Estimates for ideal, clean interfaces

compound  functional  remark  separation work [J m⁻²]
Im-3m Nb(110) on I-43d Y2C3(110)  ML-r²SCAN+rVV10  -  3.14
CoPt (001) on top of La2O2Te (102)  ML-r²SCAN+rVV10  this method failed a lab check: work of separation  1.32
Pd (111) on top of hexagonal NbN (10-11)  ML-r²SCAN+rVV10  -  4.46
MoSi2 (101) on top of BeO2H2 (001)  ML-r²SCAN+rVV10  this method failed a lab check: work of separation  0.53
TaMoN (001) on top of hexagonal CdS (10-10)  ML-r²SCAN+rVV10  this method failed a lab check: work of separation  0.89
Zr2InN (0001) on top of MoGe2 (001)  ML-r²SCAN+rVV10  -  3.88
P63/mmc Cr2AlC(0001) on I4/mmm TiAl3(112)  ML-r²SCAN+rVV10  -  5.13
Ir3Si (001) on top of LaRh2 (110)  ML-r²SCAN+rVV10  -  4.29